Estimated by a model fitted to DFT

At the ML-r2SCAN+rVV10 level, the BaO (100)/tetragonal ZrO$_2$ (001) interface shows an interface separation energy of 0.47 J m-2. At the ML-r2SCAN+rVV10 level, the Dy (0001)/YH$_2$ (111) interface shows an interface separation energy of 1.99 J m-2.